These calculated values have been blurred a little, so none is exact

{"compound": "La2O3", "system": "S_O bound to a nearest-neighbour O vacancy with charge 0, hexagonal", "method": "approximate r2SCAN", "remark": "At the highest saddle the closed shell isn't the lowest electronic state; In r2SCAN a state with 2 unpaired electrons is lower at the lowest form or the saddle, and no path was calculated in it", "rate-limiting migration barrier (within the (0 0 1) plane) [eV]": 2.85}